Surrogate-model predictions

At the ML-r²SCAN+rVV10 level, P6_3/mmc strontium(10-11)/P6/mmm niobium diboride (10-11) shows an interfacial work of separation of 2 J m⁻². According to ML-r²SCAN+rVV10, I4/mmm Cs2HgO2(101) on Pnma TlAgTe(001) has an interfacial work of separation of 0.4 J m⁻². According to ML-r²SCAN+rVV10, Pm-3m HoHg(100)/P-3m1 magnesium chloride (0001) (remark: this method failed a lab check: work of separation) has an interfacial work of separation of 0.4 J m⁻². According to ML-r²SCAN+rVV10, R-3m Ti5Al2C3(0001)/Pm-3m TbHg(100) has an interfacial work of separation of 3.2 J m⁻². According to ML-r²SCAN+rVV10, Fm-3m PtSn2(110)/Pm-3m potassium magnesium hydride (110) (remark: this method failed a lab check: work of separation) has an interfacial work of separation of 0.7 J m⁻². At the ML-r²SCAN+rVV10 level, R-3c tellurium trioxide (01-12)/Pcca BiGaO3(100) shows an interfacial work of separation of 2.3 J m⁻². According to ML-r²SCAN+rVV10, Fm-3m ScSb(100) on Pnnm RuP2(101) (remark: this method failed a lab check: work of separation) has an interfacial work of separation of 1.9 J m⁻². According to ML-r²SCAN+rVV10, Fd-3m MgCu2(111)/P2_1/c molybdenum dioxide (100) has an interfacial work of separation of 1.9 J m⁻².